Machine-learning estimates (not simulated directly)

| Formula | Symmetry | System | Functional | Remark | Result |
|---|---|---|---|---|---|
| crystalline NbAgN<sub>2</sub> in contact with a-ZrO<sub>2</sub> | - | - | ML-DFT (r2SCAN) | a learned potential made the glass; this method failed a lab check | effective work function of the metal on the dielectric 4.20 eV |
| BaAu<sub>2</sub>P<sub>4</sub>(001)/NaInSe<sub>2</sub>(10-11) interface, lattice match 2 | - | - | ML-r²SCAN+rVV10 | this method failed a lab check | interface separation energy 0.65 J m⁻² |
| AlAu on amorphous HfO2 | - | - | ML-DFT (r2SCAN) | a learned potential made the glass | work of adhesion W<sub>ad</sub> for rigid separation 2.03 J m⁻² |
| orthorhombic HgCeRbTe<sub>3</sub> | No. 63 | - | ML-HSEsol | - | electronic contribution to the dielectric constant 6.31 |
| orthorhombic GaSc<sub>8</sub> | No. 69 | neutral Sc vacancy defect, under scandium-rich conditions | ML-DFT (r2SCAN) | - | ΔE<sub>f</sub> 1.33 eV |
| Cu<sub>3</sub>NbS<sub>4</sub>(100)/Ca<sub>3</sub>WO<sub>6</sub>(001) interface | - | - | ML-r²SCAN+rVV10 | this method failed a lab check | interface separation energy 1.12 J m⁻² |
| rhombohedral Zr<sub>3</sub>Y<sub>2</sub>Ca<sub>3</sub>O<sub>12</sub> | No. 160 | - | ML-DFT (r2SCAN) | - | formation energy from the elements -3.62 eV atom⁻¹ |
| In0.4375Ga0.5625As0.4375Sb0.5625/AlSb on In0.1875Al0.8125Sb(001) | - | - | ML-HSE06 + SOC | this method failed a lab check | valence band offset of In<sub>0.4375</sub>Ga<sub>0.5625</sub>As<sub>0.4375</sub>Sb<sub>0.5625</sub> with respect to AlSb 0.32 eV |